Rough figures, taken from calculations and perturbed at random.

The approximate HSE06 impurity segregation energy (interface minus bulk In0.5Al0.5As) for the Mg-for-Al or Mg-for-In substitution at the heterointerface of In0.5Al0.5As on (001)-oriented InP (1.43×10¹⁴ per cm²) is about 0.0 eV.
Approximate r2SCAN predicts the impurity segregation energy (interface minus bulk In0.5Al0.5As) for B in place of Al or In at the interface of In0.5Al0.5As on InP(001) (1.43×10¹⁴ per cm²) to be about -0.3 eV.
Density functional theory with approximate r2SCAN puts the segregation energy from bulk Si for S_Ge or S_Si at the interface between Si and the Si0.75Ge0.25(001) substrate (1.66×10¹⁴ per cm²) (remark: the alloy is an ordered stand-in) at -0.1 eV.
With approximate HSE06, the impurity segregation energy (interface minus bulk Si0.75Ge0.25) for Br_i at the Si/Si0.75Ge0.25(001) heterointerface (1.66×10¹⁴ per cm²) (remark: the alloy is an ordered stand-in) is -0.1 eV.
Result for interstitial F at the In0.25Ga0.75As/GaAs(001) interface (1.56×10¹⁴ per cm²), approximate r2SCAN level, impurity segregation energy (interface minus bulk GaAs): -0.21 eV.
For Pb in place of Ge or Si at the interface of Si0.75Ge0.25 on Si(110) (1.19×10¹⁴ per cm²) (remark: the alloy is an ordered stand-in), the approximate r2SCAN segregation energy from bulk Si is about -0.01 eV.
The predicted segregation energy from bulk Si for Sb in place of Ge or Si at the interface of Si0.75Ge0.25 on Si(001) (1.69×10¹⁴ per cm²) (remark: the alloy is an ordered stand-in), using approximate HSE06, is about 0.0 eV.
Approximate r2SCAN | the Si-for-Al or Si-for-Ga substitution at the heterointerface of Al0.25Ga0.75N on (0001)-oriented GaN (2.85×10¹⁴ per cm²) | impurity segregation energy (interface minus bulk Al0.25Ga0.75N) | about 0.03 eV
[approximate HSE06] The impurity segregation energy (interface minus bulk GaAs) for F as an interstitial at the interface of In0.25Ga0.75As on GaAs(001) (1.56×10¹⁴ per cm²) is about -0.18 eV.
For Tl substituting for Ge or Si at the interface between Si0.5Ge0.5 and the Ge(001) substrate (1.55×10¹⁴ per cm²) (remark: the alloy is an ordered stand-in), we find the approximate HSE06 impurity segregation energy (interface minus bulk Si0.5Ge0.5) to be about -0.29 eV.
At the approximate r2SCAN level, the impurity segregation energy (interface minus bulk GaAs) for the B-for-Ga or B-for-In substitution at the heterointerface of In0.5Ga0.5P on (001)-oriented GaAs (0.78×10¹⁴ per cm²) is -0.05 eV.
For the impurity segregation energy (interface minus bulk Si0.5Ge0.5) for Cl as an interstitial at the interface of Si0.5Ge0.5 on Ge(001) (1.55×10¹⁴ per cm²) (remark: the alloy is an ordered stand-in), the approximate HSE06 value is 0.0 eV.
Next is Sn_Ge or Sn_Si at the Ge/Si(110) interface (1.59×10¹⁴ per cm²), where approximate r2SCAN puts the segregation energy from bulk Ge at -0.05 eV.
The approximate HSE06 number for the impurity segregation energy (interface minus bulk Al0.5Ga0.5As) of B in place of Al or Ga at the interface of Al0.5Ga0.5As on GaAs(001) (1.56×10¹⁴ per cm²) is about -0.02 eV.
